Estimates for ideal, clean interfaces

compound	functional	W_sep [J/m^2]
tetragonal ZnGa2Te4 (100)/monoclinic Ga2O3 (100)	ML-r2SCAN+rVV10	0.2